Estimates, from a fitted model

Typical value at room temperature, ML-estimated hardness of Pt3BiGa15Mn6: 6.2 GPa
Table 1. Selected properties of Ti2Al0.95Sn0.05C (P63/mmc). ML-estimated microhardness: 470 HV